Predictions of a model fitted to DFT (not calculations).

ML-r2SCAN+rVV10 with HSE06 band edges run on cubic GaP (110)/rhombohedral KLaTe₂ (0001) interface finished: valence offset (film less substrate) = -1.74 eV
ML-r2SCAN+rVV10 with HSE06 band edges run on Ia-3 In2O3(100) on P63/mmc BaAgP(10-10) finished: valence offset (film less substrate) = -3.17 eV
ML-r2SCAN+rVV10 with HSE06 band edges run on F-43m TbNiSb(110) on Fm-3m PbTe(100) (remark: 4f levels left out) finished: valence offset (film less substrate) = 0.59 eV
ML-r2SCAN+rVV10 with HSE06 band edges run on Fm-3m LiF(100) on Pnma LaBO3(100) finished: valence offset (film less substrate) = -2.65 eV
ML-r2SCAN+rVV10 with HSE06 band edges run on cubic ThO₂ (111)/orthorhombic AlInN₂ (100) [wurtzite (11-20)] interface finished: valence offset (film less substrate) = -1.77 eV
ML-r2SCAN+rVV10 with HSE06 band edges run on orthorhombic Ag₃AsS₄ (010)/trigonal HfS₂ (0001) interface finished: valence offset (film less substrate) = 0.71 eV
ML-r2SCAN+rVV10 with HSE06 band edges run on high-temperature hexagonal BaAl₂O₄ (0001)/orthorhombic ZnSiN₂ (100) interface finished: valence offset (film less substrate) = -1.45 eV
ML-r2SCAN+rVV10 with HSE06 band edges run on cubic TlBr (110)/cubic BaSnO₃ (100) interface finished: valence offset (film less substrate) = 1.17 eV
ML-r2SCAN+rVV10 with HSE06 band edges run on Fm-3m KF(100) on I4mm BaSrTi2O6(100) [perovskite (110)] finished: valence offset (film less substrate) = -2.89 eV
ML-r2SCAN+rVV10 with HSE06 band edges run on cubic BeSe (110)/hexagonal AlN (101̄0) interface finished: valence offset (film less substrate) = 1.48 eV
ML-r2SCAN+rVV10 with HSE06 band edges run on tetragonal MgAs₄ (100)/rhombohedral Bi₂Te₂S (0001) interface finished: valence offset (film less substrate) = 0.48 eV
ML-r2SCAN+rVV10 with HSE06 band edges run on tetragonal CuAlS₂ (101)/orthorhombic GeS (001) interface finished: valence offset (film less substrate) = -0.57 eV
ML-r2SCAN+rVV10 with HSE06 band edges run on tetragonal LaOBr (001)/tetragonal InGaAs₂ (100) [zincblende (110)] interface finished: valence offset (film less substrate) = -2.88 eV
ML-r2SCAN+rVV10 with HSE06 band edges run on cubic HgF₂ (110)/rhombohedral BaSnF₆ (011̄2) interface finished: valence offset (film less substrate) = 2.28 eV
ML-r2SCAN+rVV10 with HSE06 band edges run on cubic ZnSe (110)/monoclinic Y₂MoO₆ (010) interface, fit 2 finished: valence offset (film less substrate) = 2.02 eV
ML-r2SCAN+rVV10 with HSE06 band edges run on cubic antiperovskite Ca₃PN (110)/hexagonal MoS₂ (0001) interface finished: valence offset (film less substrate) = 1.06 eV
ML-r2SCAN+rVV10 with HSE06 band edges run on Fm-3m LiI(100) on Fd-3m Ge(100) finished: valence offset (film less substrate) = -2.35 eV
ML-r2SCAN+rVV10 with HSE06 band edges run on rhombohedral Ge₄As₂Te₇ (0001)/Zn₂Sn (111) (Fm3̄m) interface finished: valence offset (film less substrate) = -0.01 eV
ML-r2SCAN+rVV10 with HSE06 band edges run on F-43m CdTe(110) on I-42d AgGaS2(110) finished: valence offset (film less substrate) = 0.57 eV
ML-r2SCAN+rVV10 with HSE06 band edges run on cubic SrF₂ (110)/cubic PbTe (110) interface finished: valence offset (film less substrate) = -5.01 eV
ML-r2SCAN+rVV10 with HSE06 band edges run on Fm-3m CaF2(110) on Pnma Ca2Ge(001) finished: valence offset (film less substrate) = -7.25 eV
ML-r2SCAN+rVV10 with HSE06 band edges run on B1 MgO (100)/trigonal HfS₂ (0001) interface finished: valence offset (film less substrate) = 0.26 eV
ML-r2SCAN+rVV10 with HSE06 band edges run on stannite-type Ag₂ZnSnS₄ (103)/rhombohedral BiI₃ (011̄2) interface finished: valence offset (film less substrate) = 0.72 eV
ML-r2SCAN+rVV10 with HSE06 band edges run on trigonal BiPO₄ (101̄0)/tetragonal BaWO₄ (001) interface finished: valence offset (film less substrate) = -0.11 eV
ML-r2SCAN+rVV10 with HSE06 band edges run on Cmcm InBr(010) on Fd-3m Si(100) finished: valence offset (film less substrate) = -0.08 eV
ML-r2SCAN+rVV10 with HSE06 band edges run on P3221 SiO2(01-11) on I4/mmm Ca4P2O(101) finished: valence offset (film less substrate) = -4.57 eV
ML-r2SCAN+rVV10 with HSE06 band edges run on F-43m CdSe(110) on Fm-3m SnF3(100) finished: valence offset (film less substrate) = 1.77 eV
ML-r2SCAN+rVV10 with HSE06 band edges run on cubic MgAl₂O₄ (100)/NaCl-type NdN (100) interface (remark: 4f levels left out) finished: valence offset (film less substrate) = -3.65 eV
ML-r2SCAN+rVV10 with HSE06 band edges run on tetragonal Th₂N₂Te (101)/cubic Ge (111) interface finished: valence offset (film less substrate) = -0.41 eV
ML-r2SCAN+rVV10 with HSE06 band edges run on orthorhombic CuSbS₂ (001)/rhombohedral Bi₂GeTe₄ (0001) interface finished: valence offset (film less substrate) = -0.36 eV
ML-r2SCAN+rVV10 with HSE06 band edges run on Pnma CaZrO3(001) on P-4m2 AlInAs2(100) [zincblende (110)], fit 3 finished: valence offset (film less substrate) = -3.49 eV
ML-r2SCAN+rVV10 with HSE06 band edges run on orthorhombic PbCl₂ (001)/cubic BaSnO₃ (110) interface finished: valence offset (film less substrate) = 0.16 eV